The room-temperature ML-estimated χ of Sr2HCI3N2 is 1.7 eV.

The room-temperature ML-estimated χ of Zn1.65Sn0.35N2 is 4.7 eV.